Surrogate-model predictions

Compound, Symmetry, System, Theory, Result
cuprite (Cu2O), -, V_O defect adjacent to Hf occupying one Cu site, surrogate HSE06, pair binding energy at total charge -1 0.33 eV
alpha-Al2O3, R-3c, Nb_Al-Zn_Al pair, surrogate HSE06, reaction energy gain for Nb_Al(+1) + Zn_Al(-1) → Nb_Al–Zn_Al(0) 0.64 eV
zinc-blende InP, F-43m, As_In-Cd_In pair, ML-predicted HSE06, "complex binding energy, As_In(+2) + Cd_In(-1) → As_In–Cd_In(+1) 0.65 eV"
o-HfO2, Pca21, nearest-neighbor pair of interstitial C and Ag at a Hf site, ML-predicted HSE06, fixed-charge binding energy for Ag_Hf(-3) + C_i(+2) → Ag_Hf–C_i(-1) 2.47 eV
wurtzite GaN, -, fluorine on the nitrogen site paired with a tin atom occupying a gallium site, surrogate HSE06, binding energy of the complex formed via F_N(0) + Sn_Ga(+1) → F_N–Sn_Ga(+1) 1.11 eV
4H-SiC, P63mc, single Be atom replacing C adjacent to Ba at a site normally held by Si, surrogate HSE06, binding energy of the neutral pair 3.38 eV
orthorhombic Si2N2O, -, complex of N at a site normally held by O and In occupying one Si site at nearest-neighbour separation, estimated HSE06, reaction energy gain for In_Si(+1) + N_O(+1) → In_Si–N_O(+2) 1.91 eV
germanium, -, extra Na atom between lattice sites directly beside Bi on the Ge sublattice, ML-predicted HSE06, binding energy associated with Bi_Ge(+1) + Na_i(+1) + 2 e⁻ → Bi_Ge–Na_i(0) 0.08 eV
β-Ga2O3, -, nearest-neighbour configuration of substitutional Ag on the Ga site and the Cl_O substitutional defect, ML-predicted HSE06, binding energy associated with Ag_Ga(-1) + Cl_O(+1) → Ag_Ga–Cl_O(0) 1.09 eV
ZB GaAs, -, first-neighbour pair formed by P at a site normally held by As and Mg at a site normally held by Ga, estimated HSE06, binding energy (positive if they attract) (Mg_Ga(-1) + P_As(0) → Mg_Ga–P_As(-1)) 0.19 eV
beta-Si3N4, -, 1NN complex of O occupying one N site with the Zn_Si substitutional defect, ML-predicted HSE06, neutral binding energy 5.07 eV
"Hf0.5Zr0.5O2 in hafnia's polar orthorhombic form, with Hf and Zr in alternate (001) planes", -, F_i defect directly beside Sr occupying one Hf site, surrogate HSE06, equilibrium binding energy at mid-gap 0.42 eV
monoclinic ZrO2, -, P_O substitutional defect next to a single In atom replacing Zr, estimated HSE06, complex binding energy for total charge +2 1.44 eV
bixbyite In2O3, Ia-3, F on O's site next to Si on O's site, ML-predicted HSE06, defect-pair binding energy for F_O(+1) + Si_O(0) → F_O–Si_O(+1) 0.36 eV
α-quartz SiO2, -, Sn on Si's site next to Te on O's site, ML-estimated HSE06, binding energy (positive if they attract) (between neutral defects) 0.67 eV
wurtzite AlN, P63mc, Fe_Al-Zr_Al complex, ML-predicted HSE06, binding energy of the pair in charge state -1 0.64 eV
wurtzite ZnO, -, nearest-neighbor pair of a Sn atom occupying a Zn site and substitutional P on the O sublattice, ML-estimated HSE06, binding energy of the complex formed via P_O(0) + Sn_Zn(+2) → P_O–Sn_Zn(+2) 0.54 eV
litharge-type SnO, -, single Be atom replacing Sn as a nearest neighbour of K at an interstitial site, ML-estimated HSE06, binding energy when E_F lies at the conduction band's bottom 0.57 eV
"crystalline InGaZnO4, with Ga and Zn ordered in rows", -, Be on In's site next to Zr on In's site, estimated HSE06, binding energy of the pair in charge state +2 -0.05 eV
2H-MoS2, P63/mmc, nearest-neighbor pair of tungsten substituting for molybdenum and rhenium on the molybdenum site, estimated HSE06, pair binding energy for a Fermi level at the conduction band's bottom -0.17 eV
zinc-blende ZnTe, -, one Y atom in place of a host Zn atom with Ni occupying one Zn site as its nearest neighbour, ML-predicted HSE06, neutral complex dissociation energy 1.49 eV
bixbyite Sc2O3, -, complex of Zr at a site normally held by Sc and the Se-on-O substitution at nearest-neighbour separation, ML-estimated HSE06, binding energy for Se_O(+2) + Zr_Sc(+1) → Se_O–Zr_Sc(+3) -0.46 eV
hexagonal La2O3, -, first-neighbour pair formed by Li at a site normally held by La and Ni at a site normally held by La, ML-estimated HSE06, energy released by the reaction Li_La(-2) + Ni_La(-1) → Li_La–Ni_La(-3) 0.09 eV